Approximate values from a learned model for real and hypothetical materials.

| formula | space group | case | functional | remark | result |
|---|---|---|---|---|---|
| AgSbS3 | Pmm2 | N on S's site, in the growth that favours it most | ML-r²SCAN+rVV10 with HSE06 band edges | further charges may be stable | ΔH_f (E_F = E_VBM + E_g/2) 3.03 eV |
| orthorhombic Mo2C(111) on trigonal MgI2(0001) | - | - | ML-r²SCAN+rVV10 with HSE06 band edges | this method failed a lab check | Schottky barrier Φ_n 0.46 eV |
| AlIn2P3(010) slab | Imm2 | from the bulk band edges | ML-r²SCAN | - | ionization potential (IP) 5.48 eV |
| hafnium metal | P6_3/mmc | isolated P impurity | ML-r²SCAN | - | solution energy referenced to the solute's elemental chemical potential -0.81 eV |
| largely disordered Y on amorphous ZrO2 | - | - | ML-r²SCAN | a learned potential made the glass | work of separation W_sep without relaxation 5.14 J/m^2 |
| Cs2RbBi2Ta3O12 | C2/c | - | ML-r²SCAN+rVV10 | - | electron band mass 1.22 m_e |
| β-Al0.25In0.25Ga1.5O3/β-In0.5Ga1.5O3 on β-In0.5Ga1.5O3(001) | - | - | an ML model of a dielectric-dependent hybrid with spin–orbit coupling | this method failed a lab check | ΔE_v (β-Al0.25In0.25Ga1.5O3 relative to β-In0.5Ga1.5O3) 0.00 eV |
| C20H26MnN4O12Mo2(011) slab | P-1 | from the bulk band edges | ML-r²SCAN+rVV10 | - | ionization potential (IP) 4.99 eV |
| InZnAg3 | P-1 | - | ML-r²SCAN | - | B_0 88 GPa |
| crystalline CuTc gate on HfSiO4 | - | - | ML-r²SCAN | a learned potential made the glass; this method failed a lab check | effective work function (EWF) 4.50 eV |
| amorphous Sb22Ge25Te28S25 | - | - | ML-HSE | a learned potential made the glass | predicted E_g (without band tails) 1.52 eV |
| a-SiO2/a-HfO2 interface with Gd–Ga oxide interlayer (cation ratio 75:25) | - | - | ML-r²SCAN | a learned potential made the glass; this method failed a lab check; the HfO2 is largely crystalline | gate threshold voltage shift -0.345 V |
| rubidium hydroxide(11-2) slab | P2_1/c | from the bulk band edges | ML-HSE | - | ionization potential (IP) 4.92 eV |
| Al2AgTe4 | P-42m | - | ML-r²SCAN+rVV10 | - | plasma frequency ω_p 2.41 eV |
| TiScZr2C2N2(021) slab | Amm2 | - | an ML model of the study of adsorption in HSE06+D4 (starting from r²SCAN's structures) | - | HSE06-D4 E_ad of N -0.21 eV |
| Be2Pt | Fddd | - | ML-r²SCAN | - | electrical resistivity at 300 K 16.4 μΩ cm |
| junction between InAs0.1875P0.75Sb0.0625 and ZnxMg1−xSe (x = 0.5), pseudomorphic on InAs0.4375P0.5625(110) | - | - | ML-HSE06 with spin–orbit coupling | this method failed a lab check | ΔE_c (Zn0.5Mg0.5Se relative to InAs0.1875P0.75Sb0.0625) 0.54 eV |
| ThCaP2 | R-3m | - | ML-r²SCAN | - | predicted band gap 0.73 eV |
| Fm-3m SrSe(100) on Imma SiB3(010) | - | - | ML-r²SCAN+rVV10 with HSE06 band edges | - | ΔE_v (SrSe relative to SiB3) -0.63 eV |
| MgKB3O6 | C222_1 | - | ML-DD-RSH-CAM | - | predicted band gap 9.63 eV |
| CaSc3CF4 | P2/c | - | ML-r²SCAN+rVV10 | - | formation energy -2.86 eV/atom |
| amorphous Ga6Sb76Te13S5 | - | - | ML-r²SCAN+rVV10 | a learned potential made the glass | material density 5.94 g cm⁻³ |
| ruthenium metal | P6_3/mmc | isolated Te impurity | ML-r²SCAN | - | solution energy referenced to the solute's elemental chemical potential 1.91 eV |
| In0.9Si0.1O0.94N0.4/GaN interface | - | - | ML-r²SCAN with hybrid band edges | a learned potential made the glass; this method failed a lab check | CBO (barrier for electrons) -1.29 eV |